UAgRbS3 in Cmcm by ML-HSE06 → estimated smallest valence-to-conduction band separation at the same k-point 2.38 eV
amorphous Hf75Nb14Sn11 oxynitride with 6% N by ML-r2SCAN+rVV10 (remark: a learned potential made the glass) → average cation coordination 6.24